Task: estimate the ML-DFT-r2SCAN result for a-SiO₂/(Nb,Ta)O_x/a-HfO₂ (Nb:Ta = 75:25 in the interlayer) (remark: a learned potential made the glass; this method failed a lab check; the HfO2 is largely crystalline).
Answer: ΔV_th -0.232 V

Q: What does ML-DFT-r2SCAN give for amorphous SiO2/HfO2 with an oxide layer of 50% La and 50% Ti (remark: a learned potential made the glass; this method failed a lab check; the HfO2 is largely crystalline)?
A: The ΔV_th is -0.355 V.

Q: What does ML-DFT-r2SCAN give for an amorphous SiO₂/HfO₂ gate stack with 10.9×10¹⁴ cations/cm² in its 50% La–50% Sc oxide dipole layer (remark: a learned potential made the glass; this method failed a lab check; the HfO2 is largely crystalline)?
A: The ΔV_th is -0.418 V.

Task: estimate the ML-DFT-r2SCAN result for amorphous SiO2/HfO2 with an oxide layer of 75% Ga and 25% Bi (remark: a learned potential made the glass; this method failed a lab check; the HfO2 is largely crystalline).
Answer: ΔV_th -0.164 V

Q: What does ML-DFT-r2SCAN give for a-SiO₂/(Lu,Ta)O_x/a-HfO₂ (Lu:Ta = 75:25 in the interlayer) (remark: a learned potential made the glass; this method failed a lab check; the HfO2 is largely crystalline)?
A: The ΔV_th is -0.140 V.

Q: What does ML-DFT-r2SCAN give for a-SiO₂/(Sm,Ba)O_x/a-HfO₂ (Sm:Ba = 75:25 in the interlayer) (remark: a learned potential made the glass; this method failed a lab check; the HfO2 is largely crystalline)?
A: The ΔV_th is -0.791 V.

Q: What does ML-DFT-r2SCAN give for a-SiO₂/(P,Tc)O_x/a-HfO₂ (P:Tc = 50:50 in the interlayer) (remark: a learned potential made the glass; this method failed a lab check; the HfO2 is largely crystalline)?
A: The ΔV_th is -0.349 V.

Task: estimate the ML-DFT-r2SCAN result for amorphous SiO2/HfO2 with an oxide layer of 75% Sn and 25% P (remark: a learned potential made the glass; this method failed a lab check; the HfO2 is largely crystalline).
Answer: ΔV_th -0.159 V

Task: estimate the ML-DFT-r2SCAN result for a-SiO₂/(Ac,Ti)O_x/a-HfO₂ (Ac:Ti = 50:50 in the interlayer) (remark: a learned potential made the glass; this method failed a lab check; the HfO2 is largely crystalline).
Answer: ΔV_th -0.376 V

Task: estimate the ML-DFT-r2SCAN result for amorphous SiO2/HfO2 with an oxide layer of 75% P and 25% Ag (remark: a learned potential made the glass; this method failed a lab check; the HfO2 is largely crystalline).
Answer: ΔV_th -0.787 V

Q: What does ML-DFT-r2SCAN give for amorphous SiO2/HfO2 with an oxide layer of 75% Pr and 25% Pb (remark: a learned potential made the glass; this method failed a lab check; the HfO2 is largely crystalline)?
A: The ΔV_th is -0.717 V.

Task: estimate the ML-DFT-r2SCAN result for a-SiO₂/(Ge,Sm)O_x/a-HfO₂ (Ge:Sm = 75:25 in the interlayer) (remark: a learned potential made the glass; this method failed a lab check; the HfO2 is largely crystalline).
Answer: ΔV_th -0.169 V

Q: What does ML-DFT-r2SCAN give for a-SiO₂/(Ti,Na)O_x/a-HfO₂ (Ti:Na = 75:25 in the interlayer) (remark: a learned potential made the glass; this method failed a lab check; the HfO2 is largely crystalline)?
A: The ΔV_th is -0.597 V.

Q: What does ML-DFT-r2SCAN give for a-SiO₂/(Al,V)O_x/a-HfO₂ (Al:V = 50:50 in the interlayer) (remark: a learned potential made the glass; this method failed a lab check; the HfO2 is largely crystalline)?
A: The ΔV_th is 0.029 V.

Q: What does ML-DFT-r2SCAN give for a-SiO₂/(In,Lu)O_x/a-HfO₂ (In:Lu = 75:25 in the interlayer) (remark: a learned potential made the glass; this method failed a lab check; the HfO2 is largely crystalline)?
A: The ΔV_th is -0.159 V.

Task: estimate the ML-DFT-r2SCAN result for a-SiO₂/(Ga,V)O_x/a-HfO₂ (Ga:V = 75:25 in the interlayer) (remark: a learned potential made the glass; this method failed a lab check; the HfO2 is largely crystalline).
Answer: ΔV_th 0.076 V